## amorphous Si68Al25B7 oxynitride with 55% N
ML-r2SCAN+rVV10 results
remark: a learned potential made the glass
energy of formation from the elements: -1.87 eV atom⁻¹

## amorphous Ta77Fe19Si4 oxide
ML-r2SCAN results
remark: a learned potential made the glass
static relative permittivity: 17.5

## Y$_{3}$Cu$_{2}$Ag$_{2}$PRh (F$\bar{4}$3m, #216)
ML-HSE06 results
predicted energy gap: 0.00 eV

## C$_{20}$H$_{14}$F$_{4}$N$_{4}$O$_{2}$ (P$\bar{1}$, #2), (110) slab
ML-r2SCAN+rVV10 results
ionization energy: 5.88 eV